At the ML-DFT (r2SCAN) level, amorphous As77Sc23 oxynitride with 18% N (remark: a learned potential made the glass) shows a predicted electronic gap counting tail states of 2.83 eV.
At the ML-DFT (r2SCAN) level, Si0.47Ta0.47Sc0.06O1.58N0.42 glass (remark: a learned potential made the glass) shows a predicted electronic gap counting tail states of 2.78 eV.
At the ML-hybrid DFT (HSE06) level, SiO2-TiO2-Y2O3 glass (19.6 mol% TiO2 and 8.7 mol% Y2O3, balance SiO2) (remark: a learned potential made the glass) shows a predicted electronic gap counting tail states of 4.73 eV.
According to ML-r²SCAN+D3, amorphous Si14Sb5S53Se28 (remark: a learned potential made the glass) has a predicted bandgap energy with band tails omitted of 1.98 eV.
According to ML-hybrid DFT (HSE06), amorphous Al43Si29Mg28 oxide (remark: a learned potential made the glass) has a predicted electronic gap counting tail states of 5.26 eV.
According to ML-hybrid DFT (HSE06), Al0.53Si0.47O1.46N0.18 glass (remark: a learned potential made the glass) has a predicted electronic gap counting tail states of 4.79 eV.
At the ML-hybrid DFT (HSE06) level, amorphous Si84Sc16 oxide (remark: a learned potential made the glass) shows a predicted electronic gap counting tail states of 5.86 eV.
At the ML-r²SCAN+D3 level, As44Te44Ge12 glass (remark: a learned potential made the glass) shows a predicted bandgap energy with band tails omitted of 1.08 eV.
According to ML-hybrid DFT (HSE06), amorphous Y50Si50 oxynitride with 37% N (remark: a learned potential made the glass) has a predicted electronic gap counting tail states of 4.25 eV.
At the ML-r²SCAN+D3 level, amorphous Ge17Si13Se70 (remark: a learned potential made the glass) shows a predicted bandgap energy with band tails omitted of 1.87 eV.
At the ML-DFT (r2SCAN) level, amorphous Co58As42 oxide (remark: a learned potential made the glass) shows a predicted electronic gap counting tail states of 2.87 eV.
At the ML-hybrid DFT (HSE06) level, Si0.77Ta0.12La0.11O1.665N0.227 glass (remark: a learned potential made the glass) shows a predicted electronic gap counting tail states of 4.34 eV.